Estimates, from a fitted model

OK so Ba4SiSb4 has an ML-estimated lattice component of the thermal conductivity of 0.408 W m⁻¹ K⁻¹.